La₂Sc₁₅Zn₂ (R3̄m, #166) by ML-r2SCAN meta-GGA -> reflectance (dip in reflectance) 50.7 %
Ra5Al6 (Cmmm) by ML-r2SCAN meta-GGA -> reflectance (dip in reflectance) 42.5 %
Pt2CuIn4 (R-3m) by ML-r2SCAN meta-GGA -> reflectance (dip in reflectance) 51.0 %
HfV7Si16W8 (Pnn2) by ML-r2SCAN meta-GGA -> reflectance (dip in reflectance) 45.0 %
W₆Cd₂₃Sb (Fm3̄m, #225) by ML-r2SCAN meta-GGA -> reflectance (dip in reflectance) 51.9 %
InTi₆S₈ (P3̄, #147) by ML-r2SCAN meta-GGA -> reflectance (dip in reflectance) 29.2 %
Ag₅AsS₅ (C2/m, #12) by ML-r2SCAN meta-GGA -> reflectance (dip in reflectance) 25.7 %
Ti₆Sb₆C₂N (R3̄m, #166) by ML-r2SCAN meta-GGA -> reflectance (dip in reflectance) 50.0 %
CdAlCr₄S₈ (F4̄3m, #216) by ML-r2SCAN meta-GGA -> reflectance (dip in reflectance) 22.7 %
GaGe₁₄Sb (F4̄3m, #216) by ML-r2SCAN meta-GGA -> reflectance (dip in reflectance) 40.8 %
Ru₃PtLa₄ (Pmmm, #47) by ML-r2SCAN meta-GGA -> reflectance (dip in reflectance) 47.0 %
Y24Te4Pt3Se8S9 (Pbam) by ML-r2SCAN+rVV10 -> reflectance (dip in reflectance) 18.8 %
MnRuRhY (F4̄3m, #216) by ML-r2SCAN meta-GGA -> reflectance (dip in reflectance) 41.6 %
RhAg₂ (I4/mmm, #139) by ML-r2SCAN meta-GGA -> reflectance (dip in reflectance) 59.3 %
Pt₃In₂Ge (Cmcm, #63) by ML-r2SCAN meta-GGA -> reflectance (dip in reflectance) 46.1 %
Lu₆Zr₁₃N₂₀ (R3̄m, #166) by ML-r2SCAN meta-GGA -> reflectance (dip in reflectance) 9.4 %